Surrogate-model predictions

Crystal; Symmetry; System; Theory; Remark; Result
monoclinic HfO2; -; Li_Hf substitutional defect directly beside the Cu interstitial; ML-estimated HSE06; shallow levels aren't counted; thermodynamic -2/-4 level above the valence band 5.67 eV
HfZrO4; Pc; complex of a Na atom occupying a Hf site and W at a Hf site, an ordered alloy; estimated HSE06; shallow levels aren't counted; transition level for +1/-1 relative to the VBM 1.21 eV
tetragonal SrTiO3; -; complex of a Fe_Sr substitution and interstitial Na; ML-estimated HSE06; shallow levels aren't counted; ε(+3/+2) above the valence band maximum 0.37 eV
Si2N2O; Cmc21; W_Si substitutional defect next to substitutional O on the N site; ML-estimated HSE06; shallow levels aren't counted; transition level above valence band (-2/-3) 6.37 eV
cubic gallium antimonide; -; vanadium at an interstitial site neighboring Al on the Ga site; ML-estimated HSE06; shallow levels aren't counted; (0/+) thermodynamic transition level above the valence band edge 0.63 eV
β-Si3N4; -; C in place of one N atom next to a Ga atom occupying a Si site; estimated HSE06; shallow levels aren't counted; transition level above valence band (0/-1) 2.06 eV
ZrSiO4; I41/amd; complex of Mn on the Zr site and Sr in place of one Si atom; estimated HSE06; shallow levels aren't counted; -3/-4 level relative to the VBM 4.78 eV
monoclinic ZrO2; -; Cu_i-N_i complex; ML-estimated HSE06; shallow levels aren't counted; transition level above valence band (-1/-3) 5.01 eV
θ-Al2O3; C2/m; Br in place of one O atom next to a Se atom occupying an O site; ML-estimated HSE06; shallow levels aren't counted; position of the +1/-1 level above the VBM 6.02 eV
3C-SiC; F-43m; Au_Si-Na_i pair; ML-estimated HSE06; shallow levels aren't counted; ε(+1/0) − E_V 0.26 eV
bulk 2H-WS2; -; Ba_W-C_S pair; ML-HSE06; shallow levels aren't counted; thermodynamic charge transition level (0/-1) from the valence band 0.69 eV
bixbyite Y2O3; -; F_O-P_O complex; surrogate HSE06; shallow levels aren't counted; energy of the +2/0 transition above the valence band top 2.4 eV